film of cubic NiAl (110) on trigonal Ba3MgNb2O9 (0001) by ML-r²SCAN+rVV10 with HSE06 band edges (remark: this method failed a lab check) → n-type Schottky barrier 0.87 eV
R-3c LaCuO3(01-12) on Fd-3m ZnRh2O4(110) by ML-r²SCAN+rVV10 with HSE06 band edges (remark: this method failed a lab check) → n-type Schottky barrier 1.89 eV
film of tetragonal SrNb4O6 (001) on tetragonal MgAs4 (101) by ML-r²SCAN+rVV10 with HSE06 band edges (remark: this method failed a lab check) → n-type Schottky barrier 0.59 eV
film of monoclinic CuAl (10-1) on rhombohedral InF3 (01-12) by ML-r²SCAN+rVV10 with HSE06 band edges (remark: this method failed a lab check) → n-type Schottky barrier 0.29 eV